Estimates for ideal, clean interfaces

R-3m Sr2NBr(10-14) on R3m CsGeI3(11-20) was studied in surrogate r2SCAN+rVV10, where its ideal work of separation (W_sep) equals 0.27 J/m2.

C2/m Hf2Te(001) on Pnma SrTa2O6(100) was studied in surrogate r2SCAN+rVV10 (remark: this method failed a lab check: work of separation), where its ideal work of separation (W_sep) equals 0.99 J/m2.